Estimates, from a fitted model

compound | ML-estimated band gap E_g [eV]
Rh1.9Os0.1S3 is 0.65
MoSe1.94Te0.06 is 1.4
CuSn(BO3)2 (R-3) is 3.0
Na0.9Ag0.1YTe4O10 is 3.6
Hg0.05Ga0.95N is 2.7
Cu1.92Zn0.98Ge0.18Si0.255In0.595Se4 is 1.4
Sr2Zn0.7Ca0.3Cu2S2O2 is 2.6
Mn0.9Cd0.1I2 is 3.9
Mn0.9Ni0.1BiS2Cl is 1.5
Fe0.17Zr0.95Ti0.05Se2 is 0.37
Al2K3P3 is 2.0
Ca0.03Sr0.97TiO3 is 3.2
K4CuIn2Cl12 (C2/m) is 2.4
Ba4Sb3Te8Cl is 0.8
B0.7P0.3 is 2.6
Bi0.8Fe0.2MnVO5 is 1.7